Machine-learning estimates for real and hypothetical materials:

When Pb on V's site in Ba2V2O7 in P-1 is calculated with an ML model of the study of a defect (r2SCAN, against HSE06's band edges) (remark: further charges may be stable), the defect formation enthalpy at mid-gap E<sub>F</sub> under the growth conditions most favourable to the defect is 3.38 eV.
When the point defect Se<sub>Cl</sub> in bismuthyl chloride (BiOCl) in P4/nmm, #129 (under the most favorable growth conditions for the defect) is calculated with ML-r2SCAN+rVV10 with HSE06 band edges (remark: further charges may be stable), the formation energy with the Fermi level at midgap is 0.77 eV.
We ran ML-r2SCAN with HSE06 band edges on the point defect Pt<sub>Zr</sub> in CaZrV<sub>2</sub>O<sub>8</sub> in I-4m2, #119 (under the most favorable growth conditions for the defect) (remark: further charges may be stable) and found that its formation energy with the Fermi level at midgap is 2.73 eV.
We ran ML-r2SCAN with HSE06 band edges on the point defect N<sub>Al</sub> in aluminum nitride (AlN) in F-43m, #216 (under the most favorable growth conditions for the defect) (remark: further charges may be stable) and found that its formation energy with the Fermi level at midgap is 8.42 eV.
We ran ML-r2SCAN with HSE06 band edges on the point defect Pd<sub>Sb</sub> in AgCu<sub>2</sub>SbS<sub>4</sub> in I-42m, #121 (under the most favorable growth conditions for the defect) (remark: further charges may be stable) and found that its formation energy with the Fermi level at midgap is 1.57 eV.
When Sr_Ba in HfBaSi3O9 in P-6c2 (optimal growth conditions for forming the defect) is calculated with ML-r2SCAN with HSE06 band edges (remark: further charges may be stable), the formation energy with the Fermi level at midgap is 0.22 eV.
We ran an ML model of the study of a defect (r2SCAN+rVV10, against HSE06's band edges) on the point defect Rh<sub>V</sub> in vanadia (V<sub>2</sub>O<sub>5</sub>) in Pnma, #62 (remark: further charges may be stable) and found that its defect formation enthalpy at mid-gap E<sub>F</sub> under the growth conditions most favourable to the defect is 2.10 eV.
We ran ML-r2SCAN with HSE06 band edges on the point defect H<sub>i</sub> in BaY<sub>2</sub>Si<sub>2</sub>O<sub>7</sub>F<sub>2</sub> in P-1, #2 (under the most favorable growth conditions for the defect) (remark: further charges may be stable) and found that its formation energy with the Fermi level at midgap is 1.44 eV.
When the point defect H<sub>i</sub> in SrNi<sub>2</sub>O<sub>3</sub> in Immm, #71 is calculated with an ML model of the study of a defect (r2SCAN, against HSE06's band edges) (remark: further charges may be stable), the defect formation enthalpy at mid-gap E<sub>F</sub> under the growth conditions most favourable to the defect is 1.42 eV.
We ran ML-r2SCAN+rVV10 with HSE06 band edges on tantalum replacing cesium in CsSc3S5 in C2/m, no. 12 (growth conditions most conducive to defect formation) (remark: further charges may be stable) and found that its formation energy with the Fermi level at midgap is 1.25 eV.
When Ti vacancy in SnTi2O6 in Amm2 (in the growth that favours it most) is calculated with ML-r2SCAN with HSE06 band edges (remark: further charges may be stable), the formation energy with the Fermi level at midgap is 4.87 eV.
We ran ML-r2SCAN with HSE06 band edges on the point defect H<sub>i</sub> in germanium (Ge) in Fd-3m, #227 (under the most favorable growth conditions for the defect) (remark: further charges may be stable) and found that its formation energy with the Fermi level at midgap is 2.07 eV.
We ran ML-r2SCAN+rVV10 with HSE06 band edges on the point defect V<sub>Hg</sub> in Hg<sub>2</sub>BeTe<sub>3</sub> in Cmc2<sub>1</sub>, #36 (under the most favorable growth conditions for the defect) (remark: further charges may be stable) and found that its formation energy with the Fermi level at midgap is 0.40 eV.
When the point defect Tc<sub>Sn</sub> in ordered Sn<sub>0.5</sub>Ge<sub>0.5</sub>O<sub>2</sub> in Cmmm, #65 (under the most favorable growth conditions for the defect) is calculated with ML-r2SCAN with HSE06 band edges (remark: further charges may be stable), the formation energy with the Fermi level at midgap is -0.46 eV.
We ran ML-r2SCAN+rVV10 with HSE06 band edges on As on Te's site in AgGaTe2 in I-42d (in the growth that favours it most) (remark: further charges may be stable) and found that its formation energy with the Fermi level at midgap is 0.34 eV.
When the point defect S<sub>Ba</sub> in BaZn<sub>15</sub>S<sub>16</sub> in Pm, #6 (under the most favorable growth conditions for the defect) is calculated with ML-r2SCAN with HSE06 band edges (remark: further charges may be stable), the formation energy with the Fermi level at midgap is 1.66 eV.
We ran ML-r2SCAN with HSE06 band edges on the point defect Np<sub>i</sub> in NaNpSbO<sub>6</sub> in P312, #149 (under the most favorable growth conditions for the defect) (remark: further charges may be stable) and found that its formation energy with the Fermi level at midgap is 2.80 eV.
When Ga on Ge's site in Ba2GeO4 in P21/c (in the growth that favours it most) is calculated with ML-r2SCAN with HSE06 band edges (remark: further charges may be stable), the formation energy with the Fermi level at midgap is -0.45 eV.
We ran ML-r2SCAN with HSE06 band edges on Li on Zn's site in MgZn3O4 in Cm (in the growth that favours it most) (remark: further charges may be stable) and found that its formation energy with the Fermi level at midgap is 0.78 eV.
We ran ML-r2SCAN+rVV10 with HSE06 band edges on the point defect Te<sub>As</sub> in AlGaAgTe<sub>2</sub>As in P2<sub>1</sub>/c, #14 (under the most favorable growth conditions for the defect) (remark: further charges may be stable) and found that its formation energy with the Fermi level at midgap is 0.70 eV.
When N on Te's site in CdZnTe2 in P3m1 (in the growth that favours it most) is calculated with ML-r2SCAN+rVV10 with HSE06 band edges (remark: further charges may be stable), the formation energy with the Fermi level at midgap is 2.05 eV.
We ran ML-r2SCAN with HSE06 band edges on the point defect V<sub>O</sub> in SnSO<sub>3</sub>Sr in Cc, #9 (under the most favorable growth conditions for the defect) (remark: further charges may be stable) and found that its formation energy with the Fermi level at midgap is 1.19 eV.
When Ca on Na's site in Na3Ca2NpSe6 in P212121 (in the growth that favours it most) is calculated with ML-r2SCAN with HSE06 band edges (remark: further charges may be stable), the formation energy with the Fermi level at midgap is -0.31 eV.
When the point defect O<sub>P</sub> in ordered Ga<sub>0.75</sub>Al<sub>0.25</sub>P in P-43m, #215 (under the most favorable growth conditions for the defect) is calculated with ML-r2SCAN with HSE06 band edges (remark: further charges may be stable), the formation energy with the Fermi level at midgap is 3.37 eV.
When the point defect Gd<sub>Hg</sub> in cinnabar-type mercuric telluride (under the most favorable growth conditions for the defect) is calculated with ML-r2SCAN+rVV10 with HSE06 band edges (remark: further charges may be stable), the formation energy with the Fermi level at midgap is 0.84 eV.
When N vacancy in ZnIn2SnN4 in I-42m (in the growth that favours it most) is calculated with ML-r2SCAN with HSE06 band edges (remark: further charges may be stable), the formation energy with the Fermi level at midgap is 0.12 eV.
We ran ML-r2SCAN with HSE06 band edges on the point defect Ge<sub>As</sub> in lithium hexafluoroarsenate (LiAsF<sub>6</sub>) in R-3, #148 (under the most favorable growth conditions for the defect) (remark: further charges may be stable) and found that its formation energy with the Fermi level at midgap is 0.03 eV.
We ran an ML model of the study of a defect (r2SCAN, against HSE06's band edges) on the point defect Li<sub>i</sub> in C<sub>8</sub>H<sub>18</sub>N<sub>2</sub>O<sub>4</sub> in C2/m, #12 (remark: further charges may be stable) and found that its defect formation enthalpy at mid-gap E<sub>F</sub> under the growth conditions most favourable to the defect is 1.45 eV.
When the point defect V<sub>F</sub> in CdSbO<sub>2</sub>F in P2<sub>1</sub>/m, #11 (under the most favorable growth conditions for the defect) is calculated with ML-r2SCAN+rVV10 with HSE06 band edges (remark: further charges may be stable), the formation energy with the Fermi level at midgap is 0.49 eV.
When Fe on Mg's site in MgZnS2 in R3m (in the growth that favours it most) is calculated with ML-r2SCAN+rVV10 with HSE06 band edges (remark: further charges may be stable), the formation energy with the Fermi level at midgap is 0.19 eV.
When the point defect I<sub>Sr</sub> in Sr<sub>2</sub>ScO<sub>3</sub>I in P4/nmm, #129 is calculated with an ML model of the study of a defect (r2SCAN+rVV10, against HSE06's band edges, with one trapped carrier's self-interaction removed) (remark: further charges may be stable), the defect formation enthalpy at mid-gap E<sub>F</sub> under the growth conditions most favourable to the defect is 2.60 eV.